Estimates for ideal, clean interfaces

Crystal & Method & Remark & Result \\
\hline
Ni(001) on ThO2(111) (fluorite structure) & estimated r²SCAN+rVV10 & this method failed a lab check: a work of adhesion's change between two substrates & reversible work per unit area to separate the interface into two free surfaces 1.56 J/m² \\
Pm-3m LuPd(100) on P21/c HfO2(11-1) & estimated r²SCAN+rVV10 & this method failed a lab check: work of separation & work per unit area to separate the interface into two free surfaces 2.26 J/m² \\
C2/m PaOBr3(10-1) on Pnma CaTiO3(100) & estimated r²SCAN+rVV10 & - & work per unit area to separate the interface into two free surfaces 0.67 J/m² \\
Cu (111) [Fm-3m] grown on LiPb (01-12) [R-3m] & estimated r²SCAN+rVV10 & - & work per unit area to separate the interface into two free surfaces 1.78 J/m² \\
ZrSi2 (021) [Cmcm] grown on LaCuO2 (01-12) [R-3m] & estimated r²SCAN+rVV10 & this method failed a lab check: work of separation & work per unit area to separate the interface into two free surfaces 1.38 J/m² \\
AuZn (110) [Pm-3m] grown on MoSi2 (101) [I4/mmm] & estimated r²SCAN+rVV10 & - & work per unit area to separate the interface into two free surfaces 2.58 J/m² \\
Ta (110) [Im-3m] grown on NaLuS2 (0001) [R-3m] & estimated r²SCAN+rVV10 & this method failed a lab check: work of separation & work per unit area to separate the interface into two free surfaces 0.41 J/m² \\
BaH2 (100) [Pnma] grown on Cu3NbS4 (110) [P-43m] & estimated r²SCAN+rVV10 & - & work per unit area to separate the interface into two free surfaces 1.06 J/m² \\
SrZrO3 (110) [Pm-3m] grown on ThSe2 (100) [Pnma] & estimated r²SCAN+rVV10 & - & work per unit area to separate the interface into two free surfaces 1.17 J/m² \\
WTe2 (001) [Pmn2_1] grown on Tc (0001) [P6_3/mmc] & estimated r²SCAN+rVV10 & - & work per unit area to separate the interface into two free surfaces 1.68 J/m² \\
Mo3Ge (110) [Pm-3n] grown on BaTiO3 (110) [P4mm] & estimated r²SCAN+rVV10 & this method failed a lab check: work of separation & work per unit area to separate the interface into two free surfaces 2.14 J/m² \\
BeTe (110) [F-43m] grown on LuVO4 (100) [I4_1/amd] & estimated r²SCAN+rVV10 & - & work per unit area to separate the interface into two free surfaces 0.46 J/m² \\